Approximate values from a learned model for possibly hypothetical materials

| crystal | space group | functional | plasma frequency [eV] |
|---|---|---|---|
| Gd3PaTa3TcGe4 | P4/nmm, #129 | ML-DFT (r2SCAN) | 2.8 |
| Sc6NS5 | C2/m, #12 | ML-DFT (r2SCAN) | 3.3 |
| YMn12Sn6Mo3Ir3 | C2/m, #12 | ML-DFT (r2SCAN) | 1.7 |
| V4Co4Si7 | I4/mmm, #139 | ML-DFT (r2SCAN) | 2.0 |
| Ag5Zn2Al | Pbam | ML-DFT (r2SCAN) | 7.6 |
| Mg2MoPd6 | P42/mnm, #136 | ML-DFT (r2SCAN) | 3.5 |
| Ba2FePtO6 | R-3m, #166 | ML-r2SCAN+U | 1.0 |
| ZnNi14Si | P-4m2, #115 | ML-DFT (r2SCAN) | 4.4 |